Estimates for ideal, clean interfaces

Cmcm ScGe2(010) on Fm-3m NbN(100); ML-predicted r2SCAN+rVV10; work of separation 2.04 J/m²